Predictions of a model fitted to DFT for possibly hypothetical materials (not calculations).

compound  space group  system  functional  remark  result
cubic VIr3(110)/tetragonal RuO2(100)  -  -  ML-r2SCAN+rVV10  this method failed a lab check  W_sep 3.5 J/m²
WMn2P12  C2/c  -  ML-r2SCAN  -  predicted band gap 0.0 eV
KLiS  P4/nmm  -  ML-r2SCAN  without LO-TO splitting  highest Γ-point phonon frequency 398 1/cm
glassy aluminum silicon magnesium oxide (Al0.74Si0.17Mg0.09O1.54)  -  -  an ML model of a learned potential  -  mass density ρ_m 2.8 g/cm3
Li4CoTiO6  C2  V on Co's site  ML-r2SCAN with HSE06 band edges  further charges may be stable  (0/−1) defect level above the top of the valence band 2.7 eV
La2YGaO  P4/mmm  -  ML-r2SCAN  -  modulus of rigidity (G) 41 GPa
double perovskite Cs2NaErCl6  -  Mg_Er defect  ML-r2SCAN+rVV10 with HSE06 band edges  further charges may be stable; 4f levels left out  (0/−1) defect level above the top of the valence band 1.9 eV
La2Mg3Al2S9  R3  -  ML-r2SCAN  without LO-TO splitting  highest Γ-point phonon frequency 471 1/cm
Mo2C(101) with a Sc(0001) overlayer  -  -  ML-r2SCAN+rVV10  this method failed a lab check  W_sep 4.3 J/m²
PtTe deposited on c-BN(001)  -  -  ML-r2SCAN with HSE06 band edges  this method failed a lab check  n-SBH 3.4 eV
AuGaTeS  Cc  -  ML-r2SCAN+rVV10 and HSE06  -  electronic dielectric constant 8.0
SrO  Fm-3m  Li on Sr's site, in the growth that favours it most  ML-r2SCAN+rVV10 with HSE06 band edges  further charges may be stable  formation energy for E_F in the middle of the band gap 0.4 eV
monoclinic CaAl4O7(11-1) on a monoclinic BaTi2O5(001) substrate  -  -  ML-r2SCAN+rVV10 with HSE06 band edges  -  hole barrier from CaAl4O7 into BaTi2O5 -0.4 eV
In0.6875Ga0.3125As0.75P0.25/In0.1875Al0.375Ga0.4375Sb heterostructure on GaSb(001)  -  -  ML-HSE06 with spin–orbit coupling  this method failed a lab check  electron barrier from In0.6875Ga0.3125As0.75P0.25 into In0.1875Al0.375Ga0.4375Sb 1.1 eV
BaO-ended BaZrO3(001) with a Mo(110) overlayer  -  -  ML-r2SCAN+rVV10 with HSE06 band edges  -  n-SBH 1.0 eV
Sc2V3O6  C2/m  -  ML-r2SCAN+U  -  predicted band gap 1.9 eV